ML-HSE predicts that ScHF2 in Pnma has a predicted Eg of 5.48 eV.